AsFe₂Ti (I4/mmm) was studied in ML-r²SCAN, where its μ_0M equals 0.004 T.